crystal & symmetry & case & method & remark & result \\
\hline
KLaPt6 & Ima2 & - & ML-r²SCAN & - & bulk modulus 146 GPa \\
zinc barium sulfide (ZnBa$_2$S$_3$) & Imm2 & vanadium at the Zn position, at the defect's most favorable μ limit & ML-r2SCAN with HSE06 band edges & further charges may be stable & formation energy with Fermi level in mid gap 0.4 eV \\
TiSrSi$_3$O$_9$ & P$\bar{6}$c2 & - & ML-r²SCAN & - & electronic permittivity 3.1 \\
Zn0.1875Cd0.8125Se/InAs on In0.375Ga0.625As(001) & - & - & ML-HSE06 with spin–orbit coupling & this method failed a lab check & electron barrier from the first layer into the second -0.2 eV \\